Estimates, from a fitted model

The ML-estimated elastic constant c12 of Sr2Ge7O16 at room temperature is 69 GPa.
ML-estimated elastic constant C12 of K2AgBiCl6 is 25.3 GPa at RT.
Keep in mind that the ML-estimated elastic constant C12 of Hf3SO9 is 170 GPa.
Short answer: ML-estimated elastic stiffness constant C12 of MoZn0.8O2.2 is 168 GPa.